Estimates for ideal, clean interfaces

| formula | method | remark | work of separation [J/m²] |
|---|---|---|---|
| Pm-3m SrTiO3(110) on P31c Si3N4(10-10) | ML-r²SCAN+rVV10 | - | 2.89 |
| tetragonal BaNb₄O₆(100)/tetragonal BiOI(001) | ML-r²SCAN+rVV10 | this method failed a lab check: work of separation | 0.8 |
| cubic LaSn₃(111)/tetragonal Pd₄Se(100) | ML-r²SCAN+rVV10 | - | 3.04 |
| Fm-3m LaBi(100) on P42/mnm SnO2(110) | ML-r²SCAN+rVV10 | this method failed a lab check: work of separation | 1.46 |